Approximate values from a learned model for known or invented materials.

We ran ML-r2SCAN meta-GGA on LiS2 (I-42d) and found that its non-SOC r2SCAN band gap is 2.20 eV. We ran ML-r2SCAN meta-GGA on Ti2HfCa3N6 (C2/m) and found that its non-SOC r2SCAN band gap is 0.54 eV. When Sr3PdSb2 (Pnma) is calculated with ML-r2SCAN meta-GGA, the non-SOC r2SCAN band gap is 0.36 eV. When NiAl4Ba3H16I4 (R3) is calculated with ML-r2SCAN meta-GGA, the non-SOC r2SCAN band gap is 2.52 eV. When Ag2SOF4 (Cmcm) is calculated with ML-r2SCAN meta-GGA, the non-SOC r2SCAN band gap is 2.75 eV. We ran ML-r2SCAN meta-GGA on Cs2PdO6H6 (P-1) and found that its non-SOC r2SCAN band gap is 2.43 eV. When Ca2BAs2F (Pnma) is calculated with ML-r2SCAN meta-GGA, the non-SOC r2SCAN band gap is 1.28 eV. When TaLaCa2N4 (Pmn2_1) is calculated with ML-r2SCAN meta-GGA, the non-SOC r2SCAN band gap is 2.52 eV.